Gd3MnO6 (01-1) surface (P-1, triclinic), from the bulk band edges | ML-HSE06 | valence band maximum below the vacuum level: 5.97 eV
Br7Ge2Tl3 (101) surface (I4/mmm, tetragonal), from the bulk band edges | ML-r²SCAN+rVV10 | valence band maximum below the vacuum level: 4.87 eV
Si (111) surface (Fd-3m, cubic), from the bulk band edges | ML-r2SCAN | valence band maximum below the vacuum level: 5.11 eV
CaGa4O7 (10-10) surface (P63/m, hexagonal), from the bulk band edges | ML-HSE06 | valence band maximum below the vacuum level: 7.86 eV
Ca4TiSiO8 (Cm), (11-1) surface, from the bulk band edges | ML-HSE06 | valence band maximum below the vacuum level: 5.89 eV
AgSTl (101) surface (Pnma, orthorhombic), from the bulk band edges | ML-r2SCAN | valence band maximum below the vacuum level: 4.16 eV
RbH2AsO2 (Pnma), (100) surface, from the bulk band edges | ML-HSE06 | valence band maximum below the vacuum level: 6.35 eV
GeSi2O2 (C2), (110) surface, from the bulk band edges | ML-r2SCAN | valence band maximum below the vacuum level: 5.26 eV
CaZnO2 (Cmcm), (130) surface, from the bulk band edges | ML-HSE06 | valence band maximum below the vacuum level: 5.16 eV
Bi2O3 (Pnma), (001) surface, from the bulk band edges | ML-r2SCAN | valence band maximum below the vacuum level: 5.41 eV
Cd2Li8O9RbTa (0001) surface (R-3m, rhombohedral), from the bulk band edges | ML-HSE06 | valence band maximum below the vacuum level: 3.17 eV
I6SnTa2 (100) surface (P42/mnm, tetragonal), from the bulk band edges | ML-r²SCAN+U | valence band maximum below the vacuum level: 5.07 eV